ML-DFT-r2SCAN predicts that CoGe<sub>7</sub> (space group P4/mmm, tetragonal) has an intraband plasma frequency of 4.2 eV.

ML-r2SCAN+rVV10 with HSE06 band edges predicts that antifluorite Na<sub>2</sub>Te(110) on a monoclinic As<sub>2</sub>Se<sub>3</sub>(010) substrate has a VBO (film relative to the substrate) of 0.1 eV.